Q: What does ML-r2SCAN+rVV10 give for tetragonal BiPtLi6 (space group P4/mmm)?
A: The compression modulus is 37 GPa.